# Surrogate-model predictions for real and hypothetical materials

Calculations on AlMoO6S [P4_2nm, tetragonal] with ML-PBEsol+U yield an electronic contribution to the dielectric constant of 5.06.
With an ML model of a dielectric-dependent hybrid with spin–orbit coupling, we obtain for Sr0.5Pb0.5Sn0.5Ti0.5O3/LaAlO3 on KTa0.5Nb0.5O3(001) (remark: this method failed a lab check) a CBO (LaAlO3 relative to Sr0.5Pb0.5Sn0.5Ti0.5O3) of 0.79 eV.
Calculations on Fm-3m NdTe(100) on P63/m Si3N4(10-10) with ML-r2SCAN+rVV10 with HSE06 band edges (remark: this method failed a lab check; 4f levels left out) yield a Schottky barrier Φn of 3.27 eV.
With ML-DFT-r2SCAN, we obtain for amorphous As28Sb13S59 (remark: a learned potential made the glass) a dielectric constant κ (static) of 12.0.